# A fitted model's guesses for materials that may not exist

We ran ML-r²SCAN on CrZn2 (space group I4/mmm) and found that its shear modulus is 54 GPa.
We ran ML-r²SCAN on FeCo4CuGa2 (space group P4/mmm, no. 123) and found that its shear modulus is 83 GPa.
When MnAs4 (space group P-1, no. 2) is calculated with ML-r²SCAN, the shear modulus is 44 GPa.
We ran ML-r²SCAN+rVV10 on Bi3Sb (space group Pmm2) and found that its shear modulus is 19 GPa.